| Compound | Symmetry | System | Method | Remark | Result |
|---|---|---|---|---|---|
| ZnLa$_2$PbS$_5$ | I4/mcm, tetragonal | - | ML-r2SCAN | - | high-frequency dielectric constant ε$_∞$ (r2SCAN) 7.80 |
| GdHfPS2(001) surface | Pnma | - | ML-r2SCAN+rVV10 | - | γ$_{surf}$ 0.71 J m⁻² |
| P213 CoSi(100) on P63/mmc Ta2GaC(0001) | - | - | ML-r2SCAN+rVV10 | this method failed a lab check | interfacial work of separation 4.78 J m⁻² |
| LuRu–a-Al$_2$O$_3$ interface | - | - | ML-r2SCAN | a learned potential made the glass | rigid work of separation 3.05 J m⁻² |
| Tl$_8$PuCe$_3$O$_{16}$ | Pbcn, orthorhombic | - | ML-r2SCAN+U | - | estimated E$_{gap}$ 0.89 eV |
| amorphous 53.1Ta$_2$O$_5$-23.9Ga$_2$O$_3$-23BaO (mol%) | - | - | ML-r2SCAN | a learned potential made the glass | ε(0) 15.0 |
| Li$_8$N$_2$Te | I4$_1$md, tetragonal | N-site C (CN) | ML-r2SCAN with HSE06 band edges | further charges may be stable | (0/-) thermodynamic transition level above the valence band edge 1.97 eV |
| Lu$_2$Sn$_2$O$_7$ (110) covered by BeF$_2$ (10-10) | - | - | ML-r2SCAN+rVV10 with HSE06 band edges | - | valence band discontinuity ΔE$_v$ (positive if higher in BeF$_2$) -3.50 eV |
| BL CoI$_3$ | - | - | ML-r2SCAN+rVV10 | this method failed a lab check | work of adhesion 0.242 J m⁻² |
| monolayer antimonene on Pb(111) | - | - | ML-r2SCAN+rVV10 | - | unrelaxed W$_{sep}$ 0.42 J m⁻² |
| W | Pm-3n, cubic | dilute solid solution of vanadium | ML-r2SCAN | - | E$_{sol}$ relative to the pure solute element -0.16 eV |
| BaSbSe3 | P21/c | (011) surface | ML-r2SCAN | - | γ$_{surf}$ 0.24 J m⁻² |